These notes report only estimates from a machine-learned model of what the named methods would give, not calculations or measurements. Some random noise has been added.

Evaluating the complex binding energy (neutral pair from neutral constituents, positive = bound) for Mn on Si's site next to interstitial S in zinc-blende SiGe (F-43m, an ordered alloy) with ML-estimated HSE06 hybrid DFT gives 1.52 eV.
For the carbon-hydrogen pair (C_i–H_As) in cubic BAs, the binding energy (positive if they attract) (between neutral defects) at the ML-estimated HSE06 hybrid DFT level of theory is about 4.3 eV.
Q: What is the ML-estimated r2SCAN meta-GGA work of separation after relaxation for Hf-terminated orthorhombic perovskite-type strontium hafnate (101) coated with lanthanum(001), with 7.5e14 fluorine atoms per square centimetre at the boundary (remark: not checked against measurements)? A: 1.4 J/m².
ML-estimated r²SCAN+rVV10 predicts the relaxed adhesion energy (work per area to split the interface, minimized over which surface keeps the impurity) for C-terminated antiperovskite-type Ti<sub>3</sub>AlC(111) covered first with 1.4e15 chlorine atoms per square centimetre and then with tantalum(110) (remark: this method has passed no lab check, and failed one on pairs that react) to be 2.51 J/m².
In the ML-estimated r2SCAN meta-GGA description of bismuth at a site normally held by Si at the junction of scandium monogermanide and silicon(001) (remark: an idealized interface), the segregation energy (best interface site versus semiconductor bulk, negative values favour pile-up) is -1.40 eV.
Q: What is the ML-estimated r2SCAN meta-GGA relaxed work of separation (impurity left on the energetically preferred surface) for CuAu(101) deposited over sulfur at a dose of 3.8e14 cm^-2 on rock salt-type tantalum carbide (001) (remark: not checked against measurements)? A: 0.3 J/m².
The ML-estimated HSE06 hybrid DFT pair binding energy (neutral defects, positive if bound) for interstitial N next to interstitial N in diamond-cubic Ge (Fd-3m) is about 1.8 eV.
Property: binding energy of the complex (neutral pair from neutral constituents, positive if bound); system: As on Se's site next to interstitial Ag in 2H-WSe2 (P63/mmc); ML-estimated HSE06 hybrid DFT value: 1.9 eV.
With ML-estimated r2SCAN meta-GGA, the solute segregation energy (energy with the dopant at its preferred interface site less that with it in the semiconductor) for an interstitial scandium atom at the boundary between silicon(110) and a film of ScCo (relaxed from COD 1523971) (remark: an idealized interface) is -2.5 eV.
The ML-estimated HSE06 hybrid DFT data give the binding energy of the complex (neutral defects, energy cost of separating the pair) for the Co interstitial adjacent to the Ru interstitial (Coᵢ–Ruᵢ) in bromellite (beryllium oxide) as about 0.18 eV.
For reference, the ML-estimated HSE06 hybrid DFT binding energy (positive if they attract) (between neutral defects) for Br on O's site next to interstitial Ta in cubic Sc2O3 (Ia-3) is -0.9 eV.
The ML-estimated HSE06 hybrid DFT number for the association energy (neutral pair from neutral constituents, > 0 is attractive) of the (Cr_Ga + N_Sb) complex in GaSb is about 1.03 eV.
We consider one carbon atom in place of a host Si atom at the interface that silicon(111) forms with V<sub>3</sub>B<sub>2</sub> (remark: an idealized interface), for which the ML-estimated r2SCAN meta-GGA interface segregation energy (referenced to the dopant inside the semiconductor, negative if the best interface site attracts it) is about -0.7 eV.
Going by ML-estimated HSE06 hybrid DFT, the pair binding energy (neutral pair from neutral constituents, energy cost of separating the pair) for the Li_Si-Zrᵢ complex in diamond cubic Si (Fd3̄m) should be 2.8 eV.
Based on ML-estimated r2SCAN meta-GGA, the film-substrate work of separation (including relaxation, with the impurity remaining on the surface where it is more stable) for the tantalum(110)-on-Ti-terminated Mn5Si3-type pentatitanium trisilicide (0001) interface carrying carbon at a coverage of 1/4 ML (remark: not checked against measurements) is estimated at about 3.03 J/m².
